Task: estimate the ML-DFT (r2SCAN) result for the (100) surface of Sc(TeO3)F (P21/m).
Answer: ionization potential 7.03 eV

Task: estimate the ML-DFT (r2SCAN) result for BaLa3Lu2InHfO12 (No. 1).
Answer: shear elastic modulus 71 GPa